{"compound": "1L germanium selenide supported on copper (100)", "method": "ML-r2SCAN+rVV10 with HSE06 band edges", "remark": "this method failed a lab check", "E_c − E_F at the interface [eV]": 0.81}
{"compound": "monoclinic Ni4Y7ScF32", "space_group": "Cm, no. 8", "method": "ML-r2SCAN+U", "formation enthalpy [eV atom⁻¹]": -3.78}
{"compound": "AlGaSb (Al content 87.5%)/InAlAs (In content 87.5%) heterostructure on InAs0.9375Sb0.0625(110)", "method": "ML-HSE06+SOC", "remark": "this method failed a lab check", "CBO (In0.875Al0.125As − Al0.875Ga0.125Sb) [eV]": -1.28}
{"compound": "GeI3", "space_group": "R-3", "system": "(0001) surface", "method": "ML-r2SCAN+rVV10", "VBM depth below vacuum [eV]": 6.52}
{"compound": "triclinic Y2Zr4Si4IrPb4", "space_group": "P1, no. 1", "method": "ML-HSE06", "estimated VBM–CBM gap [eV]": 0.00}
{"compound": "orthorhombic Mg2BaSi2O7", "space_group": "Cmcm, no. 63", "system": "V_Si center", "method": "ML-r2SCAN with HSE06 band edges", "remark": "further charges may be stable", "transition level ε(0/−) measured from the VBM [eV]": 2.90}
{"compound": "amorphous Si65Na24B11 oxide", "method": "ML-r2SCAN+rVV10", "remark": "a learned potential made the glass", "mass per unit volume [g cm⁻³]": 2.25}
{"compound": "Zr2Ni on AlGaSb2(110)", "method": "ML-r²SCAN", "interfacial energy [J/m^2]": 0.00}
{"compound": "Mn5AgAs2", "space_group": "P2/c", "system": "(111) surface", "method": "ML-r2SCAN+rVV10", "surface energy σ [J/m^2]": 1.12}
{"compound": "orthorhombic nickel germanide (001) on hexagonal BaAgSb (10-12), lattice match 2", "method": "ML-r2SCAN+rVV10", "remark": "this method failed a lab check", "separation work [J/m^2]": 1.40}
{"compound": "diamond (001) covered by Mg2Y", "method": "ML-r2SCAN with HSE06 band edges", "remark": "this method failed a lab check", "E_c − E_F at the interface [eV]": 4.34}
{"compound": "CsUPuO6", "space_group": "Imma", "system": "at 300 K", "method": "ML-r2SCAN+U", "phonon thermal conductivity of the isotopically pure crystal [W m-1 K-1]": 2.14}